Surrogate-model predictions

Compound & Symmetry & System & Theory & Remark & Result \\
\hline
2H-WS2 & P63/mmc & Si atom occupying a S site next to interstitial Ni & ML-HSE06 & shallow levels aren't counted & E(+1/0) − E_VBM 0.29 eV \\
TiN & Fm-3m & Ru_N–V_N complex, rock-salt & estimated r2SCAN & - & migration barrier 3.69 eV \\
rhombohedral LaAlO3 & - & Y on Al's site next to interstitial Cu & surrogate HSE06 & - & complex binding energy, Y_Al(0) + Cu_i(-1) → Y_Al–Cu_i(-1) 0.45 eV \\
monoclinic HfO2 & - & 1NN complex of one N atom in place of a host O atom with substitutional Br on the O site & ML-predicted HSE06 & - & pair binding energy (Br_O(+1) + N_O(-1) → Br_O–N_O(0)) 0.42 eV \\
β-Si3N4 & - & nearest-neighbor pair of an O_i interstitial and a Be_i interstitial & ML-HSE06 & - & binding energy for Be_i(0) + O_i(-2) → Be_i–O_i(-2) 0.86 eV \\
α-Al2O3 & R-3c & C at a site normally held by O immediately neighbouring O at an interstitial site & ML-predicted HSE06 & shallow levels aren't counted & -2/-4 level, VBM-referenced 5.59 eV \\
molybdenite (MoS2) & P63/mmc & Ta on Mo's site next to interstitial Be & estimated HSE06 & - & binding energy (positive if they attract) (between neutral defects) 1.64 eV \\
SiGe & - & interstitial Ta in charge state +4, ordered zinc-blende & ML-estimated r2SCAN & - & kinetic barrier to long-range diffusion 1.89 eV \\
diamond & - & Ga on interstitial sites [0] & ML-predicted HSE06 & - & activation energy for migration 2.75 eV \\
wurtzite BeO & P63mc & Ga on Be's site next to interstitial K & ML-predicted HSE06 & - & energy lowering upon pairing, Ga_Be(-1) + K_i(-1) → Ga_Be–K_i(-2) 2.72 eV \\
ZnO & P63mc & Mo migration by the interstitial mechanism, wurtzite, charge +3 & ML-HSE06 & - & diffusion barrier 1.29 eV \\
cubic InP & F-43m & P on the In sublattice adjacent to Ni at an interstitial site & ML-estimated HSE06 & - & binding energy (positive if they attract) (Fermi level at the valence band's top) -0.38 eV \\
La2O3 & P-3m1 & O-site As with an adjacent O vacancy [-1], hexagonal & ML-predicted r2SCAN & - & migration barrier 2.84 eV \\
4H-SiC & P63mc & complex of interstitial K and a single Si atom replacing C at nearest-neighbour separation & ML-estimated HSE06 & shallow levels aren't counted & thermodynamic +2/+1 level above the valence band 0.01 eV \\
bixbyite Y2O3 & - & complex of a K atom occupying an Y site and Mo replacing an Y atom & estimated HSE06 & - & binding energy associated with K_Y(-2) + Mo_Y(+3) → K_Y–Mo_Y(+1) 2 eV \\
Hf0.5Zr0.5O2 in hafnia's polar orthorhombic form, with Hf and Zr in alternate (001) planes & - & Ga on Hf's site next to La on Hf's site & ML-HSE06 & shallow levels aren't counted & +1/0 level relative to the VBM 0.64 eV \\
bixbyite In2O3 & - & boron substituting for indium paired with a tellurium atom occupying an oxygen site & estimated HSE06 & - & association energy for B_In(0) + Te_O(+6) → B_In–Te_O(+6) 2.29 eV \\
cubic CeO2 & - & complex of calcium at a cerium site and fluorine replacing an oxygen atom & surrogate HSE06 & - & energy released by the reaction Ca_Ce(-2) + F_O(+1) → Ca_Ce–F_O(-1) 0.57 eV \\
InGaZnO4 & P2/m & Mg_Ga substitutional defect paired with an interstitial O atom at nearest-neighbour distance, an ordered alloy & ML-HSE06 & - & equilibrium binding energy at the conduction band's bottom -0.15 eV \\
monoclinic ZrO2 & - & Se on the O sublattice in the first coordination shell of the As-on-Zr substitution & surrogate HSE06 & shallow levels aren't counted & transition level above valence band (+5/+3) 0.68 eV \\
alpha-quartz SiO2 & - & B substituting for Si and Y occupying one Si site on neighbouring sites & surrogate HSE06 & - & fixed-charge binding energy for B_Si(0) + Y_Si(0) → B_Si–Y_Si(0) 1.8 eV \\
tetragonal SrTiO3 & I4/mcm & Fe on Sr's site next to Y on Ti's site & estimated HSE06 & - & complex binding energy for total charge 0 0.2 eV \\
diamond cubic Si & Fd-3m & Ag_Si-Sb_Si complex & ML-estimated HSE06 & - & neutral binding energy 1.12 eV \\
zinc-blende GaAs & - & copper replacing a gallium atom paired with an extra, interstitial iron atom & ML-HSE06 & - & binding energy (positive if they attract) (between neutral defects) 1.38 eV \\
MgO & - & +1 state of B atom at an interstitial site, rock-salt & ML-predicted r2SCAN & - & migration energy 1.68 eV \\
rutile SnO2 & - & Sc on Sn's site next to Zn on Sn's site & ML-estimated HSE06 & shallow levels aren't counted & 0/-1 thermodynamic level below the CBM 1.7 eV \\
Si2N2O & Cmc21 & Ga occupying one Si site directly beside the Co interstitial & ML-HSE06 & - & binding energy for E_F pinned at the valence band's top 1.18 eV \\
β-Ga2O3 & C2/m & Zr_Ga-Co_i pair & ML-predicted HSE06 & shallow levels aren't counted & distance of the +3/+2 level below the conduction band 2.09 eV \\
GaSb & - & Ta substituting Ga and migrating via a Ga vacancy, q = 0, zinc-blende & estimated r2SCAN & - & kinetic barrier to long-range diffusion 1.85 eV \\
wurtzite AlN & - & Se_N-Zn_Al complex & ML-predicted HSE06 & - & complex binding energy for total charge 0 1.06 eV \\
bcc W & - & substitutional Cd on the W sublattice diffusing with a W vacancy & surrogate r2SCAN & - & activation energy for migration 2.11 eV \\
quartz-type GeO2 & - & C at a site normally held by O immediately neighbouring Y at a site normally held by Ge & estimated HSE06 & - & reaction energy gain for C_O(-1) + Y_Ge(-1) → C_O–Y_Ge(-2) -0.77 eV \\